# ML estimates for real and hypothetical materials

BaGeP2O7 (P21/c), (001) slab, from the bulk band edges | ML-r2SCAN+U | ionization energy: 6.65 eV
RuGa on GaP(001) | ML-r2SCAN | interface energy: 0.79 J/m²
amorphous Zr–P–Zn–O (25.6 at.% Zr, 5.9 at.% P, 1.3 at.% Zn and 67.2 at.% O) | ML-r2SCAN (remark: a learned potential made the glass) | static dielectric constant: 18.4
Mg3O2S (Cmc21), temperature: 300 | ML-r2SCAN | mean lattice thermal conductivity with one isotope of each element at 300 K by the Boltzmann equation in r2SCAN: 18.6 W/(m K)
Y0.5La0.5ScO3/Pb0.5Ca0.5SnO3 heterostructure grown on BaTiO3(001) | an ML model of a dielectric-dependent hybrid + SOC (remark: this method failed a lab check) | electron barrier from the first layer into the second: -2.23 eV
PbHfO3/Ca0.5Sr0.5ZrO3 heterostructure grown on NdScO3(001) | an ML model of a dielectric-dependent hybrid + SOC (remark: this method failed a lab check) | hole barrier from the first layer into the second: 1.29 eV
InSbSe3 (Pmmm) | ML-r2SCAN | bulk modulus: 25.6 GPa
DyAl3Cu3Ni2Mo (P6/mmm) | ML-r2SCAN (remark: 4f levels left out) | estimated band gap: 0.00 eV